Estimates, from a fitted model

For each compound: ML-estimated band-gap energy [electron-volts]; ML-estimated average atomic volume [Å³/atom]
Rb2ReCl4Br2 is 1.99, 29.5
Sm3Sc(SO)3 is 2.69, 18.05
LiZn3TiSe4 is 2.06, 22.3
Ag2CdSnS4 is 1.82, 24.2
Al0.64In0.1261Sc0.0039B0.23N is 4.52, 10.24
Cr0.97Ni0.03GeTe3 is 0.36, 27.4
ClScO2 is 3.91, 15.84
Na2CdGeS4 is 2.93, 23.9
HfTl2PbSe0.8O3.2 is 1.81, 19.78
Bi0.0025SeV0.9975 is 0.92, 17.00
SrSmBO3F2 is 6.10, 12.69
KB3As2S10 is 2.75, 22.2
EuTaO4 (europium orthotantalate) is 4.40, 12.57
Ce2AlSe4Br is 2.15, 27.1
Sr3LaScS6 is 2.62, 24.5
SnSO (space group P4/nmm, no. 129) is 2.26, 17.55